Neural-network predictions for known or invented materials.

[ML-r2SCAN+U] Ni1 O9 P2 V1 (space group No. 62) (remark: without LO-TO splitting): ω_max(Γ) = 1243 1/cm
[ML-DFT (r2SCAN)] a-Al₂O₃ with a crystalline Hf₃WC₄ overlayer, with 7 O/nm² at the interface (remark: a learned potential made the glass; this method failed a lab check): EWF = 4.21 eV